Estimated by a model fitted to DFT

| Compound | Functional | Remark | Work of separation [J/m2] |
|---|---|---|---|
| film of LiZn(100) on body-centered cubic W(110) | ML-r2SCAN+rVV10 | - | 3 |
| Zn(0001) coating on V-ended V3Si(001) | ML-r2SCAN+rVV10 | this method has passed no lab check, and failed one on pairs that react | 3 |
| P-31m Ta2N(11-2-1) on I-4 InPS4(100) | ML-r2SCAN+rVV10 | this method failed a lab check: work of separation | 2.1 |
| film of Ni2Si(001) on HoHg(100) | ML-r2SCAN+rVV10 | - | 3.7 |